Machine-learning estimates:

MgRu2O6 [P-31m]
functional: ML-DFT-HSE06
high-frequency dielectric constant: 7.63

Ca2ScSbO5 [P-3m1]
functional: ML-r²SCAN+rVV10
formation enthalpy: -2.86 eV atom⁻¹

BaZr0.5Sn0.5O3/LaScO3 heterojunction on a (001) K0.5Ag0.5NbO3 substrate
functional: an ML model of a dielectric-dependent hybrid with spin–orbit coupling
remark: this method failed a lab check
valence band lineup (BaZr0.5Sn0.5O3 measured from LaScO3): -0.60 eV

orthorhombic TaNi3(001)/orthorhombic CaZrO3(010)
functional: ML-r²SCAN+rVV10
remark: this method failed a lab check
work of separation: 2.06 J m⁻²

(B,Eu)O_x-inserted amorphous SiO2/HfO2 (inserted cations: 50% B, 50% Eu)
functional: ML-DFT-r2SCAN
remark: a learned potential made the glass; this method failed a lab check; the HfO2 is largely crystalline
shift in threshold voltage: -0.340 V

BiNi2ScO6 [R3]
functional: ML-r²SCAN and HSE06
high-frequency dielectric constant: 5.01

Li2CaCrC2H2 [P63/mmc], (10-10) surface
functional: ML-RPBE
CO adsorption energy using the revised PBE functional of Hammer, Hansen and Nørskov: -0.91 eV

amorphous 30.7In2O3·58.8SnO2·10.5TeO2
functional: ML-DFT-r2SCAN
remark: a learned potential made the glass
static dielectric constant ε_0: 15.7

hexagonal Nb2AlC(0001)/cubic Ca3SnO(110)
functional: ML-r²SCAN+rVV10
remark: this method failed a lab check
work of separation: 1.46 J m⁻²

amorphous Ge18Sn13Te69
functional: ML-r²SCAN+rVV10
remark: a learned potential made the glass
mass density: 5.68 g/cm3

Hf5Sn3–AlGaN2(0001) interface
functional: ML-r²SCAN with HSE06 band edges
remark: this method failed a lab check
barrier height Φ_Bn: 0.97 eV

amorphous Co42Ta21P37
functional: ML-DFT-r2SCAN
remark: a learned potential made the glass; the modulus is about 15% above a fully relaxed glass's
tensile modulus: 184 GPa

F-43m ZnTe(110) on Fm-3m Cu(110), fit 4
functional: ML-r²SCAN+rVV10
remark: this method failed a lab check
work of separation: 1.50 J m⁻²

SrZr0.75Ti0.25O3/SrHf0.5Sn0.5O3 on Ba0.5Pb0.5Sn0.5Ti0.5O3(001)
functional: an ML model of a dielectric-dependent hybrid with spin–orbit coupling
remark: this method failed a lab check
valence band lineup (SrZr0.75Ti0.25O3 measured from SrHf0.5Sn0.5O3): 0.40 eV

Mn2Cd3Al3 [Immm]
functional: ML-DFT-r2SCAN
remark: without LO-TO splitting
highest Γ-point phonon frequency: 305 cm-1

Cd3Y2Ti3O12 [Ia-3d]
functional: ML-DFT-HSE06
estimated band-gap energy: 4.46 eV

ScO5 [Cmcm], (010) facet
functional: ML-r²SCAN+rVV10
specific surface energy: 0.23 J m⁻²

HfNb2Sb [Cmcm]
functional: ML-DFT-r2SCAN
bare plasma frequency ω_pl: 3.38 eV

Sc3AsSe6 [F222]
functional: ML-HSE06+D3
formation enthalpy: -1.42 eV atom⁻¹

TiRh2 [P6/mmm], neutral Ti vacancy, Ti-rich
functional: ML-DFT-r2SCAN
defect formation enthalpy ΔH_f: 3.38 eV

ZnSn2O5 [Cmcm], N_Sn defect
functional: ML-DFT-HSE06
remark: further charges may be stable
ε(+/0) − E_v: 1.06 eV

thallium(I) pertechnetate (TlTcO4) [Cmc2_1]
functional: ML-PBE0
remark: without LO-TO splitting
highest Γ-point phonon frequency: 977 cm-1

Rh(001) on MoO2(010) (tugarinovite structure)
functional: ML-r²SCAN+rVV10
remark: this method failed a lab check
work of separation: 2.23 J m⁻²

Cu(111) on CaF2(110) (fluorite structure)
functional: ML-r²SCAN+rVV10 with HSE06 band edges
barrier height Φ_Bn: 4.63 eV

P63mc CdS(10-10) on C2/m CuNbO3(110)
functional: ML-r²SCAN+rVV10
remark: this method failed a lab check
work of separation: 0.69 J m⁻²

zircon-type ZrSiO4(110)/cubic NaCl(100) heterostructure
functional: ML-r²SCAN+rVV10 with HSE06 band edges
valence band lineup (ZrSiO4 measured from NaCl): -0.95 eV

SrZnP [Pnma], (100) facet
functional: an ML model of the study of adsorption in HSE06 (starting from r²SCAN's structures)
hybrid-DFT (HSE06) adsorption energy for *H: -0.50 eV

Ca2OSe [Pmn2_1]
functional: ML-r²SCAN+rVV10
effective mass (holes): 0.92 m₀

TiGe2 on GaP(110)
functional: ML-DFT-r2SCAN
γ_int: 0.89 J m⁻²

CaGa on top of a-Al2O3
functional: ML-DFT-r2SCAN
remark: a learned potential made the glass; this method failed a lab check
gate electrode EWF: 3.28 eV

K2ZnO2 [Pbcn], K vacancy
functional: ML-r²SCAN with HSE06 band edges
remark: further charges may be stable
acceptor ionization energy (0/-): 1.06 eV

C2H6MnO6Se [Fddd]
functional: ML-r²SCAN+U+rVV10
electron band mass: 3.9 m₀